Surrogate-model predictions for real and hypothetical materials (not simulated directly)

Ca5Zn2Ni3O13 (C2) / ML-r2SCAN / strongest infrared line wavenumber: 514 cm⁻¹
NaB₃Cl₈ (Pmn2₁, no. 31) / ML-r²SCAN+rVV10 and r²SCAN / strongest infrared line wavenumber: 769 cm⁻¹
bismuth gallium selenide (BiGaSe₃) (Ama2, no. 40) / ML-r²SCAN+rVV10 and r²SCAN / strongest infrared line wavenumber: 162 cm⁻¹
barium arsenide (BaAs) (P2₁2₁2₁, no. 19) / ML-r²SCAN+rVV10 and r²SCAN / strongest infrared line wavenumber: 107 cm⁻¹